Surrogate-model predictions

| crystal | symmetry | case | theory | remark | result |
|---|---|---|---|---|---|
| low quartz (SiO2) | - | Si self-interstitial adjacent to an O vacancy (Si_i–V_O) | ML-estimated HSE06 | shallow levels aren't counted | transition level below conduction band (+2/+1) 4.43 eV |
| baddeleyite (ZrO2) | - | Mg replacing Zr adjacent to Ag replacing Zr (Mg_Zr–Ag_Zr) | surrogate HSE06 | shallow levels aren't counted | transition level above valence band (0/-1) 0.89 eV |
| rutile SnO2 | P42/mnm | O vacancy adjacent to Mg replacing Sn (V_O–Mg_Sn) | estimated HSE06 | - | binding energy (positive if they attract) (Mg_Sn(0) + v_O(+2) → Mg_Sn–v_O(+2)) 1.07 eV |
| m-HfO2 | - | interstitial Li atom adjacent to Cd replacing Hf (Li_i–Cd_Hf) | ML-HSE06 | shallow levels aren't counted | transition level above valence band (0/-1) 0.85 eV |
| θ-Al2O3 | - | interstitial F atom adjacent to C replacing O (F_i–C_O) | ML-HSE06 | - | binding energy (positive if they attract) (C_O(-2) + F_i(-1) → C_O–F_i(-3)) -0.52 eV |
| monoclinic Ga2O3 | - | interstitial Na atom adjacent to the Ga self-interstitial (Na_i–Ga_i) | ML-estimated HSE06 | - | binding energy (positive if they attract) (Fermi level at the conduction band's bottom) -0.08 eV |
| 4H-SiC | - | interstitial Cl atom adjacent to F replacing C (Cl_i–F_C) | ML-predicted HSE06 | shallow levels aren't counted | transition level above valence band (+2/+1) 1.89 eV |
| bixbyite In2O3 | - | N replacing O adjacent to Fe replacing In (N_O–Fe_In) | surrogate HSE06 | - | binding energy (positive if they attract) (Fe_In(0) + N_O(+4) → Fe_In–N_O(+4)) 0.87 eV |
| hexagonal La2O3 | - | Y replacing La adjacent to Sc replacing La (Y_La–Sc_La) | ML-predicted HSE06 | - | binding energy (positive if they attract) (Sc_La(-1) + Y_La(0) → Sc_La–Y_La(-1)) 0.11 eV |
| w-AlN | - | Ti replacing Al adjacent to Mo replacing Al (Ti_Al–Mo_Al) | surrogate HSE06 | shallow levels aren't counted | transition level above valence band (0/-1) 4.49 eV |
| wurtzite GaN | P63mc | Br on N's site next to a vacancy of Ga | ML-HSE06 | - | binding energy (positive if they attract) (Fermi level at the conduction band's bottom) 4.23 eV |
| tetragonal SnO | - | Zr replacing Sn adjacent to La replacing Sn (Zr_Sn–La_Sn) | estimated HSE06 | - | binding energy (positive if they attract) (La_Sn(-1) + Zr_Sn(0) → La_Sn–Zr_Sn(-1)) 0.09 eV |
| wurtzite BeO | P63mc | O on Be's site next to interstitial K | surrogate HSE06 | - | binding energy (positive if they attract) (Fermi level at the valence band's top) -0.87 eV |
| rhombohedral LaAlO3 | R-3c | Si replacing Al adjacent to As replacing Al (Si_Al–As_Al) | estimated HSE06 | - | binding energy (positive if they attract) (As_Al(+2) + Si_Al(+1) → As_Al–Si_Al(+3)) -0.15 eV |
| 2H-WS2 | P63/mmc | Nb replacing W adjacent to Al replacing W (Nb_W–Al_W) | ML-predicted HSE06 | shallow levels aren't counted | transition level above valence band (-2/-3) 1.01 eV |
| Si | Fd-3m | diffusion of the H_Si-V_Si complex, diamond-cubic, +1 charge state | estimated HSE06 | - | migration barrier 1.69 eV |
| ZrSiO4 | I41/amd | Ge on Si's site next to K on Zr's site | estimated HSE06 | - | binding energy (positive if they attract) (Ge_Si(0) + K_Zr(-3) → Ge_Si–K_Zr(-3)) 0.01 eV |
| Ge1 O2 | P3121 | interstitial Cr diffusion, α-quartz, neutral | ML-estimated r2SCAN | - | migration barrier 0.94 eV |
| cubic Sc2O3 | - | S replacing O adjacent to C replacing O (S_O–C_O) | estimated HSE06 | - | binding energy (positive if they attract) (C_O(-2) + S_O(0) → C_O–S_O(-2)) 0.3 eV |
| Ca1 F2 | Fm-3m | interstitial Br diffusion, fluorite-type, -1 charge state | estimated r2SCAN | - | migration barrier 0.76 eV |
| cubic ZnTe | - | Sc replacing Zn adjacent to Al replacing Zn (Sc_Zn–Al_Zn) | ML-estimated HSE06 | shallow levels aren't counted | transition level above valence band (+2/0) 1.67 eV |
| F1 O1 Y1 | R-3m | diffusion of the Re_Y-V_Y complex, rhombohedral, -3 charge state | ML-predicted HSE06 | - | migration barrier 3.25 eV |
| tetragonal SrTiO3 | - | C replacing Ti adjacent to Ag replacing Sr (C_Ti–Ag_Sr) | estimated HSE06 | - | binding energy (positive if they attract) (between neutral defects) 0.33 eV |
| zinc-blende GaP | F-43m | Ge replacing Ga adjacent to Ag replacing Ga (Ge_Ga–Ag_Ga) | ML-HSE06 | - | binding energy (positive if they attract) (Ag_Ga(-1) + Ge_Ga(+1) → Ag_Ga–Ge_Ga(0)) 0.44 eV |